Ti3Ni4P4 (Immm) | ML-DFT-r2SCAN | C$_{abs}$/V of a small sphere in water (400–700 nm): 13.4 μm²/μm³